Surrogate-model predictions

wurtzite GaN (P63mc), single Be interstitial and a single W atom replacing Ga side by side
functional: estimated HSE06
binding energy (positive if they attract) (W_Ga(+3) + Be_i(+2) → W_Ga–Be_i(+5)): -2.45 eV

bixbyite In2O3, Mg substituting for In paired with a Cu_i interstitial
functional: ML-estimated HSE06
binding energy (positive if they attract) (between neutral defects): 2.67 eV

BN (F-43m), F at a site normally held by N next to substitutional Mg on the B site
functional: ML-estimated HSE06
binding energy evaluated at the conduction band's bottom: 1.61 eV

monoclinic ZrO2 (P21/c), empty Zr lattice site and a single Y atom replacing Zr on neighbouring sites
functional: surrogate HSE06
complex binding energy, Y_Zr(-1) + v_Zr(-2) → Y_Zr–v_Zr(-3): 0.07 eV

theta-Al2O3, complex of one Hf atom in place of a host Al atom and Mo occupying one Al site at nearest-neighbour separation
functional: ML-estimated HSE06
energy released by the reaction Hf_Al(+1) + Mo_Al(+2) → Hf_Al–Mo_Al(+3): -0.88 eV

zinc-blende GaAs, one Fe atom in an interstitial position immediately neighbouring one Mg atom in place of a host Ga atom
functional: estimated HSE06
binding energy (positive if they attract) (Mg_Ga(-1) + Fe_i(+1) → Mg_Ga–Fe_i(0)): 0.5 eV

HfSiO4 (I41/amd), complex of substitutional germanium on the silicon sublattice and tin on the hafnium site
functional: estimated HSE06
binding energy (positive if they attract) (Fermi level at mid-gap): 0.07 eV

β-Ga2O3, B on Ga's site next to interstitial Cu
functional: ML-predicted HSE06
pair binding energy (B_Ga(0) + Cu_i(-1) → B_Ga–Cu_i(-1)): 0.88 eV

monoclinic HfO2 (P21/c), Sc on Hf's site next to interstitial Mn
functional: ML-estimated HSE06
neutral binding energy: 3.43 eV

4H-SiC, Au_C substitution next to substitutional Si on the C sublattice
functional: ML-HSE06
binding energy (positive if they attract) (Fermi level at the valence band's top): 0.78 eV

rutile GeO2 (P42/mnm), K in place of one Ge atom next to a Ni atom occupying a Ge site
functional: ML-HSE06
binding energy (positive if they attract) (K_Ge(-3) + Ni_Ge(-1) → K_Ge–Ni_Ge(-4)): -0.47 eV

HfZrO4 (Pc), Fe_Zr-Ti_Hf pair, an ordered alloy
functional: ML-HSE06
binding energy (positive if they attract) (between neutral defects): 0.18 eV